Properties predicted by machine learning:

| Formula | Theory | Result |
|---|---|---|
| Fm-3m K2SnCl6(110) on Pa-3 MgTe2(110) | ML-r2SCAN+rVV10 with HSE06 band edges | VBM of K$_{2}$SnCl$_{6}$ relative to MgTe$_{2}$ -3.1 eV |
| Pa-3 PtAs2(110) on Pn-3m Cu2O(110) | ML-r2SCAN+rVV10 with HSE06 band edges | VBM of PtAs$_{2}$ relative to Cu$_{2}$O 0.4 eV |
| R-3m MgAl2Se4(0001) on F-43m GaSb(110) | ML-r2SCAN+rVV10 with HSE06 band edges | VBM of MgAl$_{2}$Se$_{4}$ relative to GaSb -0.8 eV |
| chalcopyrite-type CuPN$_{2}$ (110)/hexagonal CaAgP (10-10) heterojunction | ML-r2SCAN+rVV10 with HSE06 band edges | VBM of CuPN$_{2}$ relative to CaAgP -1.4 eV |